Machine-learning estimates, not calculations

With ML-HSE06 hybrid DFT, we obtain for the W-Si pair (W(Ce)–Si(O)) in ceria (CeO2) (remark: shallow levels aren't counted) a (2+/+) CTL above the VBM of 2.4 eV.

With ML-HSE06 hybrid DFT, we obtain for the vacancy-Re pair (V(Si)–Re(Si)) in quartz (SiO2) (P3_221, No. 154) (remark: shallow levels aren't counted) a (+/0) CTL above the VBM of 2.4 eV.

Calculations on the F-Co pair (F(i)–Co(i)) in anatase (TiO2) with ML-estimated HSE06 hybrid DFT (remark: shallow levels aren't counted) yield a (3+/2+) CTL above the VBM of 0.82 eV.

With surrogate HSE06 hybrid DFT, we obtain for the vacancy-W pair (V(O)–W(La)) in hexagonal La2O3 (remark: shallow levels aren't counted) a (0/-) CTL above the VBM of 4.31 eV.

Calculations on the Mn-C pair (Mn(i)–C(N)) in 2H-AlN with estimated HSE06 hybrid DFT (remark: shallow levels aren't counted) yield a (2+/+) CTL above the VBM of 1.63 eV.

Calculations on the H-Al pair (H(i)–Al(Ga)) in zinc-blende GaAs with surrogate HSE06 hybrid DFT (remark: shallow levels aren't counted) yield a (+/-) CTL above the VBM of 0.83 eV.

Calculations on the Na-Cr pair (Na(i)–Cr(i)) in molybdenite (MoS2) (P6_3/mmc, No. 194) with estimated HSE06 hybrid DFT (remark: shallow levels aren't counted) yield a (3+/2+) CTL above the VBM of 0.39 eV.

With ML-estimated HSE06 hybrid DFT, we obtain for the Fe-B pair (Fe(i)–B(Hf)) in hafnon (HfSiO4) (remark: shallow levels aren't counted) a (0/-) CTL above the VBM of 4.66 eV.

Calculations on interstitial Mn next to interstitial N in 4H-SiC (P63mc) with estimated HSE06 hybrid DFT (remark: shallow levels aren't counted) yield a (2+/+) CTL above the VBM of 1.05 eV.

Calculations on the Sb-Ca pair (Sb(Si)–Ca(Ge)) in zinc-blende SiGe (F-43m, No. 216) (compositionally ordered alloy) with estimated HSE06 hybrid DFT (remark: shallow levels aren't counted) yield a (0/-) CTL above the VBM of 0.32 eV.

Calculations on F on O's site next to N on O's site in wurtzite ZnO (P63mc) with ML-HSE06 hybrid DFT (remark: shallow levels aren't counted) yield a (4+/+) CTL above the VBM of 0.04 eV.

With ML-estimated HSE06 hybrid DFT, we obtain for the Cu-C pair (Cu(i)–C(O)) in alpha-Al2O3 (R-3c, No. 167) (remark: shallow levels aren't counted) a (+/0) CTL above the VBM of 3.66 eV.

With ML-HSE06 hybrid DFT, we obtain for the N-Be pair (N(i)–Be(Ga)) in wurtzite GaN (remark: shallow levels aren't counted) a (+/0) CTL above the VBM of 1.03 eV.

With estimated HSE06 hybrid DFT, we obtain for the Na-Fe pair (Na(i)–Fe(i)) in zircon-type ZrSiO4 (remark: shallow levels aren't counted) a (2+/+) CTL above the VBM of 3.75 eV.

With ML-HSE06 hybrid DFT, we obtain for the Mn-Ti pair (Mn(i)–Ti(B)) in hexagonal BN (remark: shallow levels aren't counted) a (+/0) CTL above the VBM of 3.42 eV.

Calculations on Ti on Mg's site next to interstitial Li in MgO (Fm-3m) with ML-estimated HSE06 hybrid DFT (remark: shallow levels aren't counted) yield a (2+/+) CTL above the VBM of 4.33 eV.

Calculations on the Ta-Nb pair (Ta(Hf)–Nb(Hf)) in baddeleyite-type HfO2 with estimated HSE06 hybrid DFT (remark: shallow levels aren't counted) yield a (-/2-) CTL above the VBM of 5.38 eV.

With ML-predicted HSE06 hybrid DFT, we obtain for Fe on Zn's site next to Sn on Zn's site in zinc-blende ZnS (F-43m) (remark: shallow levels aren't counted) a (2+/0) CTL above the VBM of 1.93 eV.

Calculations on the Li-Bi pair (Li(i)–Bi(Si)) in diamond cubic Si (Fd-3m, No. 227) with ML-estimated HSE06 hybrid DFT (remark: shallow levels aren't counted) yield a (+/0) CTL above the VBM of 0.94 eV.

Calculations on the Sr-Fe pair (Sr(Ga)–Fe(Zn)) in InGaZnO4 (P2/m, No. 10) (compositionally ordered alloy) with ML-predicted HSE06 hybrid DFT (remark: shallow levels aren't counted) yield a (2+/+) CTL above the VBM of 0.07 eV.

Calculations on the Zr-Hf pair (Zr(W)–Hf(W)) in 2H-WS2 with ML-HSE06 hybrid DFT (remark: shallow levels aren't counted) yield a (-/2-) CTL above the VBM of 0.53 eV.

With surrogate HSE06 hybrid DFT, we obtain for interstitial Be next to interstitial H in ZnTe (F-43m) (remark: shallow levels aren't counted) a (3+/+) CTL above the VBM of 0.14 eV.

With surrogate HSE06 hybrid DFT, we obtain for As on Ga's site next to Lu on In's site in CuAu-I ordered InGaAs2 (P-4m2) (an ordered alloy) (remark: shallow levels aren't counted) a (2+/+) CTL above the VBM of 0.32 eV.

With ML-HSE06 hybrid DFT, we obtain for the Si-In pair (Si(W)–In(W)) in 2H-WSe2 (remark: shallow levels aren't counted) a (2-/3-) CTL above the VBM of 1.1 eV.

With ML-HSE06 hybrid DFT, we obtain for the Zr-H pair (Zr(i)–H(i)) in monoclinic ZrO2 (remark: shallow levels aren't counted) a (5+/3+) CTL above the VBM of 2.81 eV.

Calculations on the Sr-Li pair (Sr(Si)–Li(Si)) in beta-Si3N4 with estimated HSE06 hybrid DFT (remark: shallow levels aren't counted) yield a (2-/3-) CTL above the VBM of 2.89 eV.

With estimated HSE06 hybrid DFT, we obtain for the C-Y pair (C(i)–Y(Sn)) in alpha-SnO (remark: shallow levels aren't counted) a (3+/+) CTL above the VBM of 0.17 eV.

Calculations on Ba on Ge's site next to Zn on Ge's site in alpha-quartz GeO2 (P3121) with ML-estimated HSE06 hybrid DFT (remark: shallow levels aren't counted) yield a (0/-) CTL above the VBM of 2.72 eV.

Calculations on the Y-Lu pair (Y(Sc)–Lu(Sc)) in cubic Sc2O3 with ML-predicted HSE06 hybrid DFT (remark: shallow levels aren't counted) yield a (+/0) CTL above the VBM of 0.32 eV.

Calculations on Ag on Zr's site next to a vacancy of Hf in HfZrO4 (Pc) (an ordered alloy) with estimated HSE06 hybrid DFT (remark: shallow levels aren't counted) yield a (-/2-) CTL above the VBM of 1.6 eV.

Calculations on the Sr-Ga pair (Sr(Al)–Ga(Al)) in B3 AlAs with estimated HSE06 hybrid DFT (remark: shallow levels aren't counted) yield a (+/0) CTL above the VBM of 0.3 eV.

Calculations on the La-Ge pair (La(In)–Ge(In)) in bixbyite In2O3 with ML-predicted HSE06 hybrid DFT (remark: shallow levels aren't counted) yield a (2+/+) CTL above the VBM of 0.26 eV.